Estimates for ideal, clean interfaces

According to ML-predicted r2SCAN+rVV10, Pna2$_{1}$ ZnCl$_{2}$(100) on P$\bar{6}$2m CaAgAs(0001) has an interfacial work of separation of 0.98 J/m2.

At the ML-predicted r2SCAN+rVV10 level, Fm$\bar{3}$m Rh(100) on Pnma Ni$_{3}$B(001) shows an interfacial work of separation of 5.29 J/m2.

At the ML-predicted r2SCAN+rVV10 level, Pnma TiB(001) on Pm$\bar{3}$m NiAl(110) shows an interfacial work of separation of 3.54 J/m2.

According to ML-predicted r2SCAN+rVV10, Pm$\bar{3}$m ScAl$_{3}$(100) on Pm$\bar{3}$m NbO(100) has an interfacial work of separation of 3.87 J/m2.

According to ML-predicted r2SCAN+rVV10, I-4 ZnIn2Se4(001) on P63/mmc MoS2(0001) has an interfacial work of separation of 0.27 J/m2.

At the ML-predicted r2SCAN+rVV10 level, P-421c Pd4S(001) on P42/n Nb3Si(100) shows an interfacial work of separation of 4.76 J/m2.

At the ML-predicted r2SCAN+rVV10 level, P6$_{3}$/mmc TlInS$_{2}$(0001) on P$\bar{3}$m1 MgBr$_{2}$(0001) shows an interfacial work of separation of 0.2 J/m2.

At the ML-predicted r2SCAN+rVV10 level, P4/mcc TaTe$_{4}$(100) on P4/mbm Mo$_{3}$B$_{2}$(100) shows an interfacial work of separation of 2.41 J/m2.

According to ML-predicted r2SCAN+rVV10, Pm$\bar{3}$m TbZn(100) on Cmcm TiSi$_{2}$(021) has an interfacial work of separation of 3.15 J/m2.

At the ML-predicted r2SCAN+rVV10 level, I4/mmm La$_{2}$BiO$_{2}$(103) on Fm$\bar{3}$m Ir(100) shows an interfacial work of separation of 2.52 J/m2.

According to ML-predicted r2SCAN+rVV10, Pm-3m TmTl(110) on I4/mcm Hf2Si(101) has an interfacial work of separation of 2.47 J/m2.

According to ML-predicted r2SCAN+rVV10, Pm$\bar{3}$m HoTl(100) on Im$\bar{3}$m Fe(110) has an interfacial work of separation of 3.38 J/m2.

At the ML-predicted r2SCAN+rVV10 level, Pm-3m FeRh(110) on R-3m CuAlO2(01-12) (remark: this method failed a lab check: work of separation) shows an interfacial work of separation of 1.49 J/m2.

At the ML-predicted r2SCAN+rVV10 level, Im$\bar{3}$m W(110) on Fm$\bar{3}$m PtIn$_{2}$(110) shows an interfacial work of separation of 3.7 J/m2.

According to ML-predicted r2SCAN+rVV10, P$\bar{3}$m1 PtSe$_{2}$(0001) on P6/mmm YGa$_{2}$(0001) has an interfacial work of separation of 2.12 J/m2.

At the ML-predicted r2SCAN+rVV10 level, C2/m TaSb$_{2}$(001) on P$\bar{6}$m2 MoP(0001) shows an interfacial work of separation of 4.22 J/m2.